Machine-learning estimates, not calculations

With ML-estimated r2SCAN+rVV10, we obtain for a Nb<sub>2</sub>O<sub>5</sub>(001)/LiC(101) stack a W<sub>sep</sub> of 0.58 J m⁻². With ML-estimated r2SCAN+rVV10, we obtain for P63/mcm Nb5N6(10-10) on Pnma BaI2(100) (remark: this method failed a lab check: work of separation) a W<sub>sep</sub> of 0.92 J m⁻². Calculations on P63/mmc AlTi4N3(0001) on Fm-3m ThGe(100) with ML-estimated r2SCAN+rVV10 yield a W<sub>sep</sub> of 3.07 J m⁻². With ML-estimated r2SCAN+rVV10, we obtain for a Ti<sub>5</sub>Se<sub>4</sub>(100)/Mo<sub>3</sub>Te<sub>4</sub>(10-11) stack a W<sub>sep</sub> of 0.68 J m⁻². Calculations on a W<sub>5</sub>Si<sub>3</sub>(101)/SrPd<sub>5</sub>(11-21) stack with ML-estimated r2SCAN+rVV10 yield a W<sub>sep</sub> of 4.25 J m⁻². Calculations on P-31m SrSb2O6(10-11) on Fd-3m Ge(111) with ML-estimated r2SCAN+rVV10 yield a W<sub>sep</sub> of 1.47 J m⁻². With ML-estimated r2SCAN+rVV10, we obtain for a Li(111)/MgBe<sub>2</sub>N<sub>2</sub>(0001) stack (remark: this method failed a lab check: work of separation) a W<sub>sep</sub> of 0.53 J m⁻². With ML-estimated r2SCAN+rVV10, we obtain for a SiO<sub>2</sub>(001) (P4<sub>1</sub>2<sub>1</sub>2)/K<sub>2</sub>PtS<sub>2</sub>(001) stack a W<sub>sep</sub> of 0.48 J m⁻². Calculations on a CuAu(110)/ThRh<sub>3</sub>(100) stack with ML-estimated r2SCAN+rVV10 yield a W<sub>sep</sub> of 3.52 J m⁻². With ML-estimated r2SCAN+rVV10, we obtain for an Ar(110)/cubic C(100) stack a W<sub>sep</sub> of 0.44 J m⁻². Calculations on a TaB<sub>2</sub>(10-11)/rhombohedral Ga<sub>2</sub>O<sub>3</sub>(0001) stack with ML-estimated r2SCAN+rVV10 (remark: this method failed a lab check: work of separation) yield a W<sub>sep</sub> of 1.31 J m⁻². With ML-estimated r2SCAN+rVV10, we obtain for a Tm(10-10)/Al(110) stack a W<sub>sep</sub> of 2.58 J m⁻².